{"compound": "CrKTe₂", "space_group": "P6₃/mmc, hexagonal", "method": "ML-r2SCAN+U", "hole mass [m₀]": 0.92}